{"compound": "silicon scandium oxynitride glass (Si0.52Sc0.48O1.071N0.459)", "method": "ML-r²SCAN", "remark": "a learned potential made the glass", "ΔEf [eV per atom]": -2.66}